These calculated values have been blurred a little, so none is exact

Within approximate hybrid DFT (HSE06), an Y–Y defect pair (Y(Hf)–Y(Zr)) in ordered Hf0.5Zr0.5O2 [Pc] (ordered alloy) (remark: the host may rearrange around Y_Hf–Y_Zr(+2); the host may rearrange around Y_Hf–Y_Zr(+1)) is found to have a transition level above valence band (+2/+1) of 0.5 eV.
A F–F defect pair (F(C)–F(i)) in 4H-silicon carbide [P63mc] was studied in approximate hybrid DFT (HSE06), where its transition level above valence band (+2/+1) equals 2.37 eV.
Within approximate hybrid DFT (HSE06), a F–La defect pair (F(O)–La(Hf)) in zircon-type hafnium silicate (remark: the host may rearrange around F_O–La_Hf(-2)) is found to have a transition level above valence band (0/-2) of 5.77 eV.
A S–O defect pair (S(O)–O(i)) in monoclinic gallium oxide was studied in approximate hybrid DFT (HSE06) (remark: S_O–O_i(+2) has rearranged away from the named sites), where its transition level above valence band (+2/0) equals 2.21 eV.
Within approximate hybrid DFT (HSE06), a S–O defect pair (S(Si)–O(i)) in silicon-I is found to have a transition level above valence band (+2/+1) of 0.99 eV.
Ca on Zr's site next to Mg on Zr's site in monoclinic ZrO2 [P21/c] was studied in approximate hybrid DFT (HSE06) (remark: the host may rearrange around Ca_Zr–Mg_Zr(-2)), where its transition level above valence band (-2/-4) equals 1.91 eV.
Al on Si's site next to Al on Si's site in alpha-quartz SiO2 [P3221] was studied in approximate hybrid DFT (HSE06), where its transition level above valence band (+1/0) equals 0.37 eV.
A Ge–N defect pair (Ge(Al)–N(i)) in 2H-aluminum nitride was studied in approximate hybrid DFT (HSE06), where its transition level above valence band (+2/+1) equals 1.4 eV.
Within approximate hybrid DFT (HSE06), a Zn–vacancy defect pair (Zn(Sn)–V(O)) in rutile tin dioxide is found to have a transition level above valence band (+2/+1) of 0.77 eV.
Within approximate hybrid DFT (HSE06), Cu replacing Zn in wurtzite zinc oxide [P63mc] (remark: at or just beyond a band edge in HSE06) is found to have a transition level above valence band (0/-1) of 2.45 eV.
Within approximate hybrid DFT (HSE06), a C–Ti defect pair (C(O)–Ti(Hf)) in monoclinic hafnium oxide [P21/c] is found to have a transition level above valence band (+4/+2) of 2.1 eV.
Within approximate hybrid DFT (HSE06), a Si–N defect pair (Si(Ga)–N(i)) in hexagonal gallium nitride is found to have a transition level above valence band (+1/0) of 2.1 eV.